Values estimated by a neural network for known or invented materials (not simulated directly)

ML-r2SCAN gives orthorhombic Ti5Al [Cmmm, no. 65] a DOS at EF of 0.80 per eV per atom.